ZrNiAl4 (131) [Cmcm, #63] by ML-r2SCAN -> work function 4.39 eV
Ni3Cu2Al5 [P4/mmm], (201) surface by ML-r2SCAN -> work function 4.60 eV
Na2CuSnS4 (001) [I-42m, #121] by ML-r²SCAN+rVV10 -> work function 4.04 eV
MnFe4B2As (100) [I4/mcm, #140] by ML-r2SCAN -> work function 4.47 eV
Nb3W (001) [Pm, #6] by ML-r2SCAN -> work function 4.43 eV
Tm3Pt2Al9 (100) [P-1, #2] by ML-r2SCAN -> work function 4.08 eV
BaCa [P4/nmm], (100) surface by ML-r2SCAN -> work function 2.42 eV
Sr2Zn5Co (130) [Cmcm, #63] by ML-r2SCAN -> work function 3.12 eV